Task: estimate the ML-r2SCAN result for CaVF7 (space group Imma).
Answer: electron effective mass 12.5 electron masses

Q: What does ML-DD-RSH-CAM give for the Li(Sr) defect in SrSeO3 (space group P21/m) (remark: further charges may be stable)?
A: The transition level above valence band (+1/0) is 0.73 eV.

Task: estimate the ML-r2SCAN result for Sc2H3As3O9 (space group Pnma).
Answer: electronic permittivity by r2SCAN 3.14

Q: What does ML-r²SCAN+rVV10 give for Ta(110) on V-ended SrVO3(001) (cubic perovskite structure) (remark: this method failed a lab check)?
A: The work of separation is 3.90 J/m².

Q: What does ML-r²SCAN+rVV10 with HSE06 band edges give for Fm-3m Ac(100) on Pca21 HfO2(110), fit 3 (remark: this method failed a lab check)?
A: The electron barrier is 1.31 eV.

Task: estimate the ML-r²SCAN+rVV10 result for the (0 0 1) surface plane of Y2CaSb2 (space group I4/mmm).
Answer: surface energy 0.70 J/m²

Q: What does ML-r2SCAN give for the (01-11) surface plane of Ba2CN2F2 (space group P-3m1)?
A: The ionization energy is 4.35 eV.

Task: estimate the ML-r2SCAN result for ScMnW2N5 (space group P63/mmc).
Answer: predicted band gap 0.00 eV